Values estimated by a neural network for real and hypothetical materials (not first-principles results).

Co2MoGa in P4/mmm was studied in ML-r²SCAN, where its bulk elastic modulus equals 191 GPa. The C_Sn + Sn_C antisite pair in Sc$_2$SnC MAX phase (charge: 0) was studied in ML-r²SCAN, where its defect formation energy E$_{form}$ of a closely spaced antisite pair equals 4.3 eV.